# Machine-learning estimates for known or invented materials

compound, space group, functional, hole density of states mass [m_e]
F₆HgRb₃, No. 14, ML-r2SCAN meta-GGA, 13.5
BGeO₅Y, No. 144, ML-r2SCAN meta-GGA, 7.4
GdBi3O4Cl4, Pmm2, ML-r2SCAN+rVV10, 3.69
HfSb₃Se₃Te₃, No. 147, ML-HSE06 + spin-orbit coupling, 1.07
F₃₀Hg₃Mg₅Ni₅, No. 4, ML-r2SCAN+U, 12.8
Br₂Cs₃H, No. 164, ML-r2SCAN+rVV10, 12.4
Rb2TiF6, P63mc, ML-r2SCAN meta-GGA, 30.3
AgCrZr2F11, P-1, ML-r2SCAN+U, 15.5
H₂₀Pb₉C₉O, No. 1, ML-r2SCAN+rVV10, 1.78
CeSe₅Y₂, No. 62, ML-r2SCAN+rVV10, 1.15
CuF₅RbY, No. 15, ML-r2SCAN+rVV10, 21.5
Cl₂GeY₂, No. 164, ML-r2SCAN+rVV10, 2.81
RbKIn2O2, Cm, ML-r2SCAN meta-GGA, 1.86
BaH2, Pnma, ML-r2SCAN meta-GGA, 2.98
AsGa₂N, No. 115, ML-r2SCAN meta-GGA, 1.11
KF, Fm-3m, ML-r2SCAN meta-GGA, 17.2
CrO₅S, No. 2, ML-r2SCAN+U, 4.5
Br₁₂C₈CaI₂O₈, No. 14, ML-r2SCAN+rVV10, 7.3
Br₆CrCsSb, No. 5, ML-r2SCAN+U+rVV10, 10.3
GeSbSe, No. 52, ML-r2SCAN+rVV10, 2.96
BrCdO₂, No. 12, ML-r2SCAN meta-GGA, 4.4
AlCoO₆Te, No. 15, ML-r2SCAN+U, 4.7
K4CaSi3O9, Ama2, ML-r2SCAN meta-GGA, 10.9
Mn3UO6, R-3, ML-r2SCAN+U, 7.5